Estimated by a model fitted to DFT

Task: estimate the ML-estimated DFT-HSE06 result for the complex formed by indium-site iron and hydrogen in an interstitial position in c-indium oxide.
Answer: E_bind (Fe_In× + Hᵢ• → (Fe_In-Hᵢ)•, > 0 is attractive) 0.13 eV

Task: estimate the ML-predicted DFT-HSE06 result for the complex formed by an aluminum-on-nitrogen antisite defect and aluminum-site tungsten in wurtzite aluminum nitride [P6₃mc].
Answer: E_bind (neutral pair from neutral constituents, > 0 is attractive) 3.22 eV

Task: estimate the estimated DFT-HSE06 result for the complex formed by magnesium-site barium and copper in an interstitial position in B1 magnesium oxide.
Answer: E_bind (Fermi level at the valence band maximum, > 0 is attractive) -0.72 eV

Q: What does ML-DFT-HSE06 give for B on Si's site next to Sn on Si's site in β-Si3N4 [P63/m]?
A: The E_bind (B_Si′ + Sn_Si× → (B_Si-Sn_Si)′, > 0 is attractive) is 0.23 eV.

Task: estimate the ML-predicted DFT-HSE06 result for the complex formed by carbon-site nitrogen and silicon-site sulfur in 4H-silicon carbide [P6₃mc].
Answer: E_bind (neutral pair from neutral constituents, > 0 is attractive) 1.55 eV

Task: estimate the surrogate DFT-HSE06 result for the complex formed by carbon in an interstitial position and iron in an interstitial position in monoclinic zirconia.
Answer: E_bind (Fermi level at the host's own trapped hole's level, > 0 is attractive) -1.73 eV

Q: What does ML-estimated DFT-HSE06 give for the complex formed by silicon-site tin and beryllium in an interstitial position in alpha-quartz silica?
A: The E_bind (Fermi level at the conduction band minimum, > 0 is attractive) is 1.26 eV.

Task: estimate the surrogate DFT-HSE06 result for the complex formed by aluminum-site boron and aluminum-site boron in theta-alumina.
Answer: E_bind (B_Al× + B_Al• → (B_Al-B_Al)•, > 0 is attractive) 0.45 eV

Q: What does ML-DFT-HSE06 give for F on O's site next to P on Zr's site in HfZrO4 [Pc] (an ordered alloy)?
A: The E_bind (Fermi level at the host's own trapped hole's level, > 0 is attractive) is 0.14 eV.

Task: estimate the surrogate DFT-HSE06 result for the complex formed by a substitutional zinc dopant and iron in an interstitial position in silicon-I.
Answer: E_bind (Fermi level in the middle of the gap, > 0 is attractive) 1.3 eV

Task: estimate the ML-predicted DFT-HSE06 result for the complex formed by germanium-site aluminum and nitrogen in an interstitial position in zinc-blende Si₀.₅Ge₀.₅ [F4̄3m] (ordered alloy).
Answer: E_bind (Al_Ge′ + Nᵢ• → (Al_Ge-Nᵢ)×, > 0 is attractive) 1.02 eV

Q: What does estimated DFT-HSE06 give for the complex formed by silicon-site gallium and a vacant zirconium site in zircon-type ZrSiO₄?
A: The E_bind (Ga_Si′ + Va_Zr′′ → (Ga_Si-Va_Zr)′′′, > 0 is attractive) is -0.2 eV.